The following values are all machine-learning estimates of the named functional's results, rather than calculations or measurements. Some random noise has been added.

We report the surrogate hybrid DFT (HSE06) E_bind (energy cost of separating the pair) for neutral pair from neutral constituents for the Ni_Si–C_Si center in zinc blende SiGe (compositionally ordered alloy) as about 0.1 eV.
For reference, the surrogate hybrid DFT (HSE06) total complex binding energy (summed formation energies of the neutral constituents minus that of the neutral cluster) for the dopant-decorated vacancy TeMg3V in Si is 7.19 eV.
Property: binding energy of the complex for neutral pair from neutral constituents (positive = bound); system: the Liᵢ–Ptᵢ pair in Si; surrogate hybrid DFT (HSE06) value: 1.3 eV.
For a tin-on-germanium substitution adjacent to an interstitial nickel atom in zinc blende Si0.5Ge0.5 (ordered alloy), the binding energy (neutral defects, positive = bound) expected from surrogate hybrid DFT (HSE06) is about -0.01 eV.
Surrogate hybrid DFT (HSE06) puts the binding energy (positive if they attract) (between neutral defects) for Cu replacing Ge adjacent to F replacing Si in zinc blende Si0.5Ge0.5 (alloy in an ordered configuration) at 1.40 eV.
Note that the surrogate hybrid DFT (HSE06) E$_{bind}$ for neutral pair from neutral constituents (positive means attraction) for a complex of Sc in an interstitial position and a Ga substitutional in diamond cubic Si (Fd$\bar{3}$m) is about 1.43 eV.
